- K8Sb2Se (P3m1), (11-20) surface: ML-DFT-r2SCAN surface energy 0.25 J/m2
- Ca12Be17O29(110) slab (No. 216): ML-DFT-r2SCAN surface energy 1.18 J/m2
- CeTeO5(110) slab (No. 15): ML-DFT-r2SCAN surface energy 0.87 J/m2
- Ti3Ge(221) slab (No. 223): ML-DFT-r2SCAN surface energy 1.91 J/m2
- Hf4ReC4(301) slab (No. 87): ML-DFT-r2SCAN surface energy 2.14 J/m2
- SrZnSi2O6(11-1) slab (No. 15): ML-DFT-r2SCAN surface energy 0.96 J/m2
- Ba2NdTaO6(110) slab (No. 225): ML-DFT-r2SCAN surface energy 1.19 J/m2
- SrAg3Mg2(010) slab (No. 63): ML-r²SCAN+rVV10 surface energy 0.86 J/m2
- SrTiSi2O7(130) slab (No. 63): ML-DFT-r2SCAN surface energy 1.06 J/m2
- Fe2Co3Pt5(001) slab (No. 123): ML-DFT-r2SCAN surface energy 2.08 J/m2
- SrCoAs2O7(10-4) slab (No. 14): ML-r²SCAN+U surface energy 0.68 J/m2
- Zr6O2N (C2/m), (131) surface: ML-DFT-r2SCAN surface energy 1.72 J/m2
- Sr2ZnInN(11-1) slab (No. 11): ML-r²SCAN+rVV10 surface energy 0.69 J/m2
- Ce2Fe2Si5Ge2(001) slab (No. 12): ML-DFT-r2SCAN surface energy 1.18 J/m2
- bismuth oxysulfide(112) slab (No. 139): ML-r²SCAN+rVV10 surface energy 0.73 J/m2
- AlSiNSeF2(10-3) slab (No. 14): ML-r²SCAN+rVV10 surface energy 0.62 J/m2
- PbBaS2 (P63/mmc), (0001) surface: ML-DFT-r2SCAN surface energy 0.34 J/m2
- Sr2Si2IrPt(10-10) slab (No. 186): ML-DFT-r2SCAN surface energy 1.08 J/m2
- Ba2Zn3(PO4)2(TeO3)2(011) slab (No. 14): ML-DFT-r2SCAN surface energy 0.64 J/m2
- Ba8Sr7MgTi16O48(001) slab (No. 139): ML-DFT-r2SCAN surface energy 1.11 J/m2
- PdNb6 (R-3), (3-1-21) surface: ML-DFT-r2SCAN surface energy 2.44 J/m2
- La4Ta4O13(10-4) slab (No. 2): ML-DFT-r2SCAN surface energy 1.11 J/m2
- Ti5FeRh4(201) slab (No. 123): ML-DFT-r2SCAN surface energy 2.13 J/m2
- Mg4AlPSe4 (Cmc21), (010) surface: ML-DFT-r2SCAN surface energy 0.51 J/m2
- YTaRh2Ga4(100) slab (No. 123): ML-DFT-PBEsol surface energy 1.56 J/m2
- V2RhPt(112) slab (No. 115): ML-DFT-r2SCAN surface energy 2.41 J/m2
- Ir3Sn7(321) slab (No. 229): ML-DFT-r2SCAN surface energy 0.80 J/m2
- Be4P2Te(118) slab (No. 119): ML-r²SCAN+rVV10 surface energy 0.73 J/m2
- Ge2TaO6 (C2/c), (110) surface: ML-DFT-r2SCAN surface energy 0.56 J/m2
- TiSnPt6S2(0001) slab (No. 164): ML-DFT-r2SCAN surface energy 0.28 J/m2
- Ni4Rh3Ir(20-3) slab (No. 12): ML-DFT-r2SCAN surface energy 2.20 J/m2
- V8GaC4 (C2/m), (100) surface: ML-r²SCAN+rVV10 surface energy 2.93 J/m2